Learned estimates of DFT results for real and hypothetical materials:

TaC/c-BN(001) interface by ML-r2SCAN → interface energy 4.17 J/m²
ordered Ba2PI0.5Br0.5 (P2/m) by ML-r2SCAN+rVV10 → mean electron mass 0.48 electron masses